# Approximate values from a learned model for real and hypothetical materials

orthorhombic Rb3PbIrCl8 (Pmn21, No. 31) was studied in ML-DFT-HSE06, where its predicted VBM–CBM gap equals 3.22 eV.

Within ML-DFT-r2SCAN, Mg2Al14Ga2Co7Pt (Amm2) is found to have a plasma frequency of 3.29 eV.

Within ML-r2SCAN with HSE06 band edges, Hf5Ge3 on diamond(001) (remark: this method failed a lab check) is found to have an electron barrier height of 3.96 eV.

Within ML-r2SCAN+rVV10, a film of cubic Pd3Sn(100) on tetragonal CdZnTe2(001) [zincblende (100)] (remark: this method failed a lab check) is found to have an ideal work of separation (W_sep) of 1.80 J/m².

Fm-3m SrTe(100) on F-43m BN(100), fit 2 was studied in ML-r2SCAN+rVV10 (remark: this method failed a lab check), where its ideal work of separation (W_sep) equals 0.75 J/m².

amorphous Ga–Ta–O–N (23.2 at.% Ga, 13 at.% Ta, 56.8 at.% O and 7 at.% N) was studied in ML-DFT-r2SCAN (remark: a learned potential made the glass), where its formation energy equals -2.36 eV per atom.

Within ML-DFT-r2SCAN, a pair of Pd_Ti and Ti_Pd antisite defects in tetragonal PdTiO3 (I4/m, No. 87) (charge: 0) is found to have an energy cost of swapping two nearby atoms of 1.63 eV.

Within ML-r2SCAN+rVV10 with HSE06 band edges, tetragonal CdAs2(100) with an orthorhombic CuTe(001) overlayer (remark: this method failed a lab check) is found to have an electron barrier height of 0.70 eV.